# Approximate values from a learned model (not first-principles results)

formula & symmetry & system & theory & remark & result \\
\hline
K2NaPO4 & Pnma & - & ML-G0W0 with spin-orbit coupling & - & estimated band gap 7.9 eV \\
AgScGeK$_3$ & P6$_3$/m & - & ML-r2SCAN meta-GGA & - & formation energy -0.1 eV per atom \\
CsSc$_2$TaO$_6$ & I4$_1$/a & - & ML-HSE06 hybrid DFT & - & electronic permittivity 3.3 \\
MgZrNb$_5$As$_7$(113) slab & P4/nmm & - & an ML model of the study of adsorption in HSE06 (starting from r2SCAN's structures) & - & adsorption energy of N by HSE06 -0.9 eV \\
Ta2Co3Rh & P63/mmc & (20-21) surface & ML-r2SCAN meta-GGA & - & surface energy 2.7 J/m² \\
Pb$_2$SnO$_3$(TeO$_3$) & R3 & - & ML-HSE06 hybrid DFT & - & static dielectric constant 27 \\
interface of In$_{0.5}$Al$_{0.4375}$Ga$_{0.0625}$As with In$_{0.25}$Al$_{0.75}$As$_{0.5}$Sb$_{0.5}$, strained to InP (001) & - & - & ML-HSE06 with spin–orbit coupling & this method failed a lab check & hole barrier from the first layer into the second -0.4 eV \\
Li$_4$B$_3$Ge$_5$ & P6$_3$/mmc & - & ML-r2SCAN meta-GGA & - & phonon-limited resistivity at 300 K 26 μΩ cm \\
interface of InAs$_{0.875}$P$_{0.125}$ with GaSb, strained to InAs (001) & - & - & ML-HSE06 with spin–orbit coupling & this method failed a lab check & hole barrier from the first layer into the second -0.6 eV \\
NaHoO$_2$(10$\bar{1}$4) slab & R$\bar{3}$m & - & ML-r2SCAN meta-GGA & 4f levels left out & ionization energy 4.6 eV \\
Si$_4$W$_3$Ru$_5$(001) slab & Pm & - & ML-r2SCAN meta-GGA & - & surface energy 2.4 J/m² \\
Mg$_2$Mn$_3$Ga$_2$Ag$_3$O$_{12}$ & Pmm2 & - & ML-HSE06 hybrid DFT & - & estimated band gap 1.7 eV \\